Output of a DFT surrogate.

When the interface of β-Al0.5In0.25Ga1.25O3 with β-AlIn0.25Ga0.75O3, pseudomorphic on β-Al0.5Ga1.5O3(001) is calculated with an ML model of a dielectric-dependent hybrid with spin–orbit coupling (remark: this method failed a lab check), the CBM of β-AlIn0.25Ga0.75O3 relative to β-Al0.5In0.25Ga1.25O3 is 0.36 eV.
When La10Ti6Ga9Ag5 (space group P-62m) is calculated with ML-r²SCAN, the plasma frequency is 1.46 eV.
When ordered Cd0.5Zn0.5S (space group Cm) is calculated with ML-r2SCAN+rVV10, the bulk modulus is 71 GPa.
When the interface of InAlP (In content 68.75%) with In0.6875Al0.25Ga0.0625As0.5P0.5, pseudomorphic on Zn0.4375Cd0.5625Se(001) is calculated with ML-HSE06 with spin–orbit coupling (remark: this method failed a lab check), the CBM of In0.6875Al0.25Ga0.0625As0.5P0.5 relative to In0.6875Al0.3125P is -0.31 eV.